Estimates, from a fitted model

ML-estimated forbidden gap [electronvolts]
Ba$_{0.99}$Ca$_{0.01}$O$_{2}$ = 3.8
ZnCu2Sn0.04Ge0.96S4 = 2.1
Bi$_{4}$Ge$_{0.5}$Si$_{2.5}$O$_{12}$ = 4.3
AgGaTeS = 1.9
Nd(AgTe)3 = 0.70
KZnAlF6 = 9.0
Rb0.97Cs0.03PbCO3F = 4.3
Cs$_{3}$SbTe$_{3}$ [P2$_{1}$3, cubic] = 1.7
Cu$_{1.58}$Ni$_{0.42}$O = 2.3
Rb$_{2}$Cd(TeO$_{3}$)$_{2}$ [R$\bar{3}$m, rhombohedral] = 4.0
In$_{4}$Pb$_{3}$Se$_{10}$ = 1.1
NaNi2BCl2S3 = 1.9
In$_{2}$Sn$_{2}$Te$_{5}$ = 0.52
Bi$_{2}$La$_{4}$O$_{9}$ = 3.1
InTe3P [R-3] = 0.9
FeGeO2 = 1.7
SrY$_{2}$NiO$_{5}$ = 2.5
AlP$_{3}$Cl$_{9}$O$_{3}$ = 4.9
KTe$_{0.02}$Ti$_{0.98}$AsO$_{5}$ = 3.2
Cd$_{3}$Ag$_{2}$S$_{4}$ = 1.8
Cd$_{0.1}$In$_{0.9}$Te$_{0.06}$As$_{0.94}$ = 0.53
CsLi$_{7}$P$_{4}$Se$_{14}$ = 2.2
Sr$_{2}$BiSbS$_{5}$ = 1.5
LiBTiO4 = 3.9